Estimates, from a fitted model

# ML-estimated band gap [eV]; ML-estimated formation energy [eV/atom]
CrAsSe4: 0.74, -0.34
BiSe2: 0.72, -0.26
Al1.98Fe0.02O3: 5.7, -3.46
Ge4C13Se4O12: 3.7, -0.50
LuBaTlTe3: 1.5, -1.37
Nd2(CN2)3: 3.7, -0.82
HfS1.08O0.92: 3.4, -2.77
Rb6Bi4O9: 2.7, -1.47